amorphous Fe0.85Zr0.11Cu0.04 by ML-DFT-r2SCAN (remark: a learned potential made the glass) → density ρ 7.57 g/cc
amorphous Sn0.44Ge0.36Ga0.12Al0.08O1.9 by ML-r2SCAN+rVV10 (remark: a learned potential made the glass) → density ρ 5.42 g/cc
amorphous W0.53B0.26Ti0.12Mo0.09 by ML-DFT-r2SCAN (remark: a learned potential made the glass) → density ρ 14.14 g/cc
amorphous Sb33Ge7S60 by ML-r2SCAN+rVV10 (remark: a learned potential made the glass) → density ρ 3.82 g/cc
amorphous Hf0.43Ta0.38Al0.19O2.1 by ML-r2SCAN+rVV10 (remark: a learned potential made the glass) → density ρ 7.87 g/cc
melt-quenched amorphous SrSiO$_x$N$_y$ (Sr:Si = 83:17, O:N = 61:39) by ML-r2SCAN+rVV10 (remark: a learned potential made the glass) → density ρ 4.23 g/cc
amorphous Te0.62Ge0.32As0.06 by ML-r2SCAN+rVV10 (remark: a learned potential made the glass) → density ρ 5.38 g/cc
amorphous Hf0.73Nb0.27O2.13 by ML-r2SCAN+rVV10 (remark: a learned potential made the glass) → density ρ 8.01 g/cc
amorphous Mo36Fe64 by ML-DFT-r2SCAN (remark: a learned potential made the glass) → density ρ 8.77 g/cc
amorphous hafnium tantalum oxynitride (Hf0.9Ta0.1O0.82N0.82) by ML-r2SCAN+rVV10 (remark: a learned potential made the glass) → density ρ 10.07 g/cc
amorphous Co0.68Fe0.18B0.14 by ML-DFT-r2SCAN (remark: a learned potential made the glass) → density ρ 8.30 g/cc
amorphous Si0.73P0.19Ge0.08O2.1 by ML-r2SCAN+rVV10 (remark: a learned potential made the glass) → density ρ 2.41 g/cc
amorphous P52Si48 oxide by ML-r2SCAN+rVV10 (remark: a learned potential made the glass) → density ρ 2.40 g/cc
amorphous Bi0.91Ti0.09O1.54 by ML-r2SCAN+rVV10 (remark: a learned potential made the glass) → density ρ 8.12 g/cc
amorphous B78Y22 oxide by ML-r2SCAN+rVV10 (remark: a learned potential made the glass) → density ρ 3.00 g/cc
amorphous Se0.58As0.22Te0.2 by ML-r2SCAN+rVV10 (remark: a learned potential made the glass) → density ρ 4.71 g/cc